These calculated values have been blurred a little, so none is exact.

The entry for Si2N2O(110) with a Pt3Sn(111) overlayer records the approximate r2SCAN+rVV10 with HSE06 band edges n-type SBH as about 4.76 eV.
Based on approximate r2SCAN+rVV10 with HSE06 band edges, the p-type SBH for GaS monolayer contacted by Sb(0001) (remark: this method failed a lab check: a barrier's change between two contacts, against spectra) is estimated at about 3.0 eV.
Entry for Fe in place of Ga or In at the interface of In0.25Ga0.75As on GaAs(001) (1.56×10¹⁴ per cm²): approximate r²SCAN energy to transfer the dopant from the In0.25Ga0.75As interior to the interface = -0.02 eV.
Going by approximate r2SCAN+rVV10, the ideal work of separation for Pnma LaInO3(110) on Pbcm CaNb2O4(010) should be 1.57 J/m^2.
[approximate HSE] The pair binding energy for Ag_Zn^{0} + Na_Zn^{1-} -> (Ag_Zn-Na_Zn)^{1-} (positive means attraction) for the silver–sodium complex (Ag_Zn–Na_Zn) in wurtzite zinc(II) oxide (P6_3mc, #186) (remark: a level of Na_Zn may be missing) is about 0.12 eV.
With exchange and correlation described by approximate r2SCAN with HSE06 band edges, the n-type SBH for the Mo3Ga/InGaP2(001) metal-semiconductor junction (remark: this method failed its lab check) is about 0.6 eV.
If you need the dopant energy in bulk In0.5Al0.5P relative to bulk In0.5Ga0.5P for In0.5Al0.5P on In0.5Ga0.5P(001) with H incorporated interstitially at the interface (1.55·10¹⁴ at./cm²), approximate HSE gives about 0.06 eV.
Approximate r²SCAN predicts the pair binding energy for Sc_Hf^{1-} + V_O^{1+} -> (Sc_Hf-V_O)^{0} (positive means attraction) for the scandium–vacancy complex (Sc_Hf–V_O) in HZO (Pc, #7, long-range-ordered alloy) to be about 0.4 eV.
In approximate r2SCAN+rVV10 with HSE06 band edges, the valence band lineup (bottom layer measured from the top layer) associated with MoSi2N4/W0.25Mo0.75Te2 bilayer (remark: this method failed a lab check: barrier for holes) is about 0.76 eV.
Method: approximate HSE; property: pair binding energy for Cl_Te^{1+} + H_i^{1+} -> (Cl_Te-H_i)^{2+} (positive means attraction); structure: the chlorine–hydrogen complex (Cl_Te–H_i) in zinc-blende ZnTe; value: about -0.46 eV.
Evaluating the (0/1-) level's depth below the conduction band minimum for the carbon–vacancy complex (C_As–V_Al) in zinc-blende aluminum arsenide (F-43m, #216) (remark: C_As–v_Al(0) can rearrange into a lower defect; C_As–v_Al can rearrange into a lower defect) with approximate HSE gives about 1.53 eV.
Checked the approximate r2SCAN+rVV10 with HSE06 band edges p-type SBH for monoclinic Ir4Si5(001)/orthorhombic Sb2S3(100) (remark: this method failed a lab check: a barrier's change between two metals on one substrate) and got about 0.8 eV.
According to approximate PBE0, the (1-/2-) level relative to the valence band maximum for Zn on Al's site next to a vacancy of Al in alpha-Al2O3 (R-3c) (remark: Zn_Al–v_Al can rearrange into a lower defect) equals 1.85 eV.
This section concerns C for Ge in the film (site 24, with 7 Ti as neighbours) at a contact of amorphous Ti0.50(Si,Ge)0.50 on Si0.5Ge0.5, wide sample 6, whose ΔE_seg (bulk reference) in approximate HSE06+SOC is about -0.7 eV.
In the approximate r²SCAN description of the aluminum–silicon complex (Al_B–Si_B) in h-boron nitride, the pair binding energy for Al_B^{0} + Si_B^{1+} -> (Al_B-Si_B)^{1+} (positive means attraction) is -0.57 eV.
